These calculated values have been blurred a little, so none is exact.

At the approximate HSE06 hybrid DFT level, the pair binding energy for neutral pair from neutral constituents (positive if bound) for P substituting for Se complexed with Re substituting for W (P$_{Se}$–Re$_{W}$) in 2H-WSe$_2$ (#194) (remark: the donor level of Re_W is probably too deep) is 1.9 eV.
Going by approximate HSE06 hybrid DFT, the pair binding energy for neutral pair from neutral constituents (positive if bound) for Sn substituting for Si complexed with an interstitial K atom (Sn$_{Si}$–K$_{i}$) in α-quartz SiO$_2$ (#154) (remark: the host may rearrange around Sn_Si–K_i(0)) should be about 3.3 eV.
The short answer is that the approximate HSE06 hybrid DFT pair binding energy for neutral pair from neutral constituents (positive if bound) for the Si vacancy complexed with an interstitial F atom (V$_{Si}$–F$_{i}$) in zinc-blende SiGe (#216, alloy in an ordered configuration) (remark: v_Si–F_i(0) can rearrange into a lower defect; F_i can rearrange into a lower defect) is about 2.3 eV.
Based on approximate HSE06 hybrid DFT, the pair binding energy for neutral pair from neutral constituents (positive if bound) for P on Ge's site next to Y on Ge's site in α-quartz GeO2 (P3121) (remark: Y_Ge can rearrange into a lower defect) is estimated at about 5.46 eV.
Density functional theory with approximate HSE06 hybrid DFT puts the pair binding energy for neutral pair from neutral constituents (positive if bound) for Al substituting for Zn complexed with Al substituting for Zn (Al$_{Zn}$–Al$_{Zn}$) in monoclinic InGaZnO$_4$ (#10, alloy in an ordered configuration) at about -0.8 eV.
What does approximate HSE06 hybrid DFT give for the pair binding energy for neutral pair from neutral constituents (positive if bound) of Ga on Al's site next to Li on Al's site in wurtzite AlN (P63mc)? -0.07 eV.
